| Formula | Method | Remark | Formation energy per atom [eV/atom] |
|---|---|---|---|
| Al2O3-La2O3-SiO2-TiO2 glass (18.8 mol% La2O3, 18.8 mol% SiO2 and 10.3 mol% TiO2, balance Al2O3) | ML-DFT-r2SCAN | a learned potential made the glass | -3.28 |
| amorphous Si55La38Al7 oxide | ML-DFT-r2SCAN | a learned potential made the glass | -3.28 |
| SiO2-La2O3-Ta2O5 glass (14.6 mol% La2O3 and 12 mol% Ta2O5, balance SiO2) | ML-DFT-r2SCAN | a learned potential made the glass | -3.11 |
| amorphous As59La37Sc4 oxide | ML-DFT-r2SCAN | a learned potential made the glass | -2.62 |